the AlAsP (P content 75%)/AlGaAs (Al content 81.25%) heterojunction, (001) orientation, at the in-plane lattice constant of GaAs was studied in ML-HSE06 + SOC (remark: this method failed a lab check), where its conduction band lineup (second layer measured from the first layer) equals 0.45 eV.
the AlGaAs (Al content 6.25%)/AlPSb (Sb content 31.25%) heterojunction, (001) orientation, at the in-plane lattice constant of AlAs$_{0.4375}$P$_{0.5625}$ was studied in ML-HSE06 + SOC (remark: this method failed a lab check), where its conduction band lineup (second layer measured from the first layer) equals -0.36 eV.
Within ML-HSE06 + SOC, the InAs/In$_{0.125}$Al$_{0.875}$As$_{0.6875}$P$_{0.3125}$ heterojunction, (001) orientation, at the in-plane lattice constant of InP (remark: this method failed a lab check) is found to have a conduction band lineup (second layer measured from the first layer) of 0.76 eV.
the GaN/MgZnO (Mg content 31.25%) heterojunction, (0001) orientation, at the in-plane lattice constant of In$_{0.125}$Ga$_{0.875}$N was studied in ML-HSE06 + SOC (remark: this method failed a lab check), where its conduction band lineup (second layer measured from the first layer) equals 0.09 eV.
Within ML-HSE06 + SOC, the In$_{0.6875}$Al$_{0.3125}$As$_{0.75}$P$_{0.25}$/GaSb heterojunction, (001) orientation, at the in-plane lattice constant of AlAs$_{0.875}$Sb$_{0.125}$ (remark: this method failed a lab check) is found to have a conduction band lineup (second layer measured from the first layer) of 0.34 eV.
the Al$_{0.625}$Ga$_{0.375}$P$_{0.3125}$Sb$_{0.6875}$/ZnMgSe (Zn content 37.5%) heterojunction, (001) orientation, at the in-plane lattice constant of GaAs was studied in ML-HSE06 + SOC (remark: this method failed a lab check), where its conduction band lineup (second layer measured from the first layer) equals 0.02 eV.
GaAs0.8125Sb0.1875/Al0.0625Ga0.9375As on GaAs0.5P0.5(110) was studied in ML-HSE06 + SOC (remark: this method failed a lab check), where its conduction band lineup (second layer measured from the first layer) equals 0.14 eV.
the SiGe (Ge content 9.375%)/SiGe (Ge content 53.125%) heterojunction, (001) orientation, at the in-plane lattice constant of Si was studied in ML-HSE06 + SOC (remark: this method failed a lab check), where its conduction band lineup (second layer measured from the first layer) equals 0.16 eV.